Estimates, from a fitted model

For each compound: ML-estimated band gap [eV]; ML-estimated static dielectric constant; ML-estimated compression modulus [GPa]; ML-estimated Debye θ [K]
TiBH3CNF3: 3.4, 5.4, 17.6, 330
Sn2SbS0.36Se1.64I3 (Cmcm): 1.5, 34.7, 21.5, 140
Ge3P3Ir (Cm): 1.3, 20.1, 127, 430
Rb2NaBiI6: 1.8, 10.9, 12.7, 120
EuAgO2: 2.8, 11.4, 94, 250
YIO: 4.6, 10.9, 37.8, 220
Cd3PS4Cl: 2.8, 12.1, 39.9, 220
GaP0.63Sb0.37: 1.6, 13.2, 77, 360
F5KSn2 (P21/c): 4.6, 14.7, 20.6, 210
Yb4EuNiSO7: 2.0, 17.0, 138, 350
PrLiSiS4: 3.5, 12.5, 46.1, 300
TiS1.94N0.06: 0.74, 94, 46.1, 330
Sr5Al14O26: 6.4, 10.6, 124, 600
NiFe4Al2La4O16: 2.3, 21.4, 158, 480
In1.96Au0.04Bi3Se7I: 1.2, 49.8, 33.3, 160
BGdS3: 2.8, 14.3, 67, 310
Ga4SiC4 (P63mc): 2.1, 15.2, 155, 590
TaTl2Ag0.7Rb0.3S4: 2.2, 15.7, 21.5, 130
Si0.2Ge0.8O2: 5.5, 6.7, 58, 420
Al2FeS3.88Se0.12 (Fd-3m): 2.0, 12.3, 82, 410
TbLaAs2O8: 5.4, 12.1, 130, 420
Ca2SiTe2Se2: 1.8, 11.7, 37.2, 210
V0.5Mn0.5TlSe2: 1.3, 18.9, 26.9, 140
PrNO3: 3.4, 10.4, 70, 320
Tm6Ta4S2O21: 4.3, 15.9, 155, 390
CoPb0.4C0.6O3: 2.5, 11.3, 120, 380
Cs2SeI2Br4 (Fm-3m): 1.7, 8.6, 13.4, 120
AgZn3AlSeO7: 3.7, 8.9, 83, 340
In1.94V0.06O3: 3.2, 12.5, 179, 420
MoOS (P-3m1): 1.7, 13.5, 87, 380
Bi0.4Dy0.6VO4: 2.7, 21.4, 121, 360
Sb8Br2S11: 1.7, 72, 25.9, 190